Mn2FeTeO6 (P1) was studied in ML-r²SCAN+U and HSE06, where its hydrostatic d coefficient magnitude equals 3.2 pC/N.